Estimates for ideal, clean interfaces

Formula & Method & Work of separation per unit area [J/m²] \\
\hline
ZrSiSe (001) on Ru (0001) & surrogate r²SCAN+rVV10 & 1.84 \\